Estimated by a model fitted to DFT

Zr2Si(101) (I4/mcm)/Na(110) (Im-3m) | ML-estimated r2SCAN+rVV10 | work of separation W_sep: 1.07 J/m^2
MgGeP2(110) (I-42d)/AgScO2(01-12) (R-3m) | ML-estimated r2SCAN+rVV10 | work of separation W_sep: 0.79 J/m^2
LaCu2(10-11) (P6/mmm)/SrTl(110) (Pm-3m) | ML-estimated r2SCAN+rVV10 | work of separation W_sep: 1.49 J/m^2
Ccce AuSn4(001) on P-3m1 MgCl2(0001) | ML-estimated r2SCAN+rVV10 (remark: this method failed a lab check: work of separation) | work of separation W_sep: 0.18 J/m^2
Immm Ti3B4(001) on Pnma Co2Si(101) | ML-estimated r2SCAN+rVV10 | work of separation W_sep: 4.65 J/m^2
GdVO4(110) (I4_1/amd)/KCl(100) (Fm-3m) | ML-estimated r2SCAN+rVV10 | work of separation W_sep: 0.35 J/m^2
SrTl(110) (Pm-3m)/Co2MnAl(110) (Fm-3m) | ML-estimated r2SCAN+rVV10 | work of separation W_sep: 2.31 J/m^2
Im-3m Ta(100) on Fm-3m LuS(100) | ML-estimated r2SCAN+rVV10 | work of separation W_sep: 2.05 J/m^2